Lab notebook, p. 12: MgZnSn2O4, ML-estimated band gap = 2.43 electron-volts

Lab notebook, p. 12: Zn1.88Mg0.12GaTaN4, ML-estimated band gap = 3.12 electron-volts

Lab notebook, p. 12: Ba0.1NaEu0.9ZrSe4, ML-estimated band gap = 0.18 electron-volts

Lab notebook, p. 12: CdCr1.7Yb0.3S4, ML-estimated band gap = 1.52 electron-volts

Lab notebook, p. 12: K2PdBr3.8Cl0.2, ML-estimated band gap = 1.71 electron-volts

Lab notebook, p. 12: Rb6Cr3Cl10, ML-estimated band gap = 2.17 electron-volts

Lab notebook, p. 12: RbCaP3O9, ML-estimated band gap = 8.67 electron-volts